Calculated results with some random noise added

When substitutional F on the O sublattice next to In on the Hf site in monoclinic HfO2 is calculated with approximate HSE06, the binding energy (positive if they attract) (Fermi level at the conduction band's bottom) is 0.78 eV.
When Zn at an In site next to Zn substituting for In in zinc-blende InP is calculated with approximate HSE06, the binding energy (positive if they attract) (Fermi level at the conduction band's bottom) is -0.18 eV.
We ran approximate HSE06 on a complex of Y replacing a Hf atom and an Y_Zr substitution in Hf0.5Zr0.5O2 in hafnia's polar orthorhombic form, with Hf and Zr in alternate (001) planes and found that its binding energy (positive if they attract) (between neutral defects) is 0.53 eV.
When a nearest-neighbor pair of substitutional Zn on the Ga sublattice and Sn substituting for In in InGaZnO4 (space group P2/m) (an ordered alloy) is calculated with approximate HSE06, the binding energy (positive if they attract) (Fermi level at the conduction band's bottom) is 0.61 eV.
When the Hf_Ga-Zn_Ga pair in beta-Ga2O3 (space group C2/m) is calculated with approximate HSE06, the equilibrium binding energy at the host's own trapped hole's level is -0.68 eV.
When one Zr atom in place of a host Al atom adjacent to Y occupying one Al site in wurtzite AlN (space group P63mc) is calculated with approximate HSE06, the binding energy (positive if they attract) (Y_Al(0) + Zr_Al(-1) → Y_Al–Zr_Al(-1)) is 0.33 eV.
When the Al_Si-B_Si pair in α-quartz SiO2 is calculated with approximate HSE06 (remark: the host may rearrange around Al_Si–B_Si(0)), the binding energy for all-neutral constituents is 1.52 eV.
We ran approximate HSE06 on a single Si vacancy with the Sc_Si substitutional defect as its nearest neighbour in 4H-SiC (remark: Sc_Si–v_Si(-4) may not be converged; Sc_Si–v_Si can rearrange into a lower defect; v_Si can rearrange into a lower defect) and found that its reaction energy gain for Sc_Si(-1) + v_Si(-3) → Sc_Si–v_Si(-4) is -0.87 eV.